Surrogate-model predictions

| Crystal | Theory | Remark | Work of separation [J/m²] |
|---|---|---|---|
| P63/mmc AuSn(0001) on Pnnm OsP2(010) | estimated r2SCAN+rVV10 | this method failed a lab check: work of separation | 1.77 |
| I4/mmm Pt2Si(112) on Pm-3m Ti3InN(100) | estimated r2SCAN+rVV10 | - | 3.46 |
| TaAs (101)/cubic CdSe (110) stack | estimated r2SCAN+rVV10 | this method failed a lab check: work of separation | 1.59 |
| Ni3P (100)/WC (10-10) stack | estimated r2SCAN+rVV10 | - | 3.48 |
| Cmc21 MoP2(010) on Pnma Nb2C(201) | estimated r2SCAN+rVV10 | - | 3.68 |
| BN (110) (zinc blende structure)–Ca (111) interface | estimated r2SCAN+rVV10 | this method failed its lab check | 1.49 |
| P-421c Pd4S(100) on P41212 SiO2(101) | estimated r2SCAN+rVV10 | this method failed a lab check: work of separation | 2.15 |
| MgTe2 (110)/SrF2 (110) stack | estimated r2SCAN+rVV10 | - | 0.49 |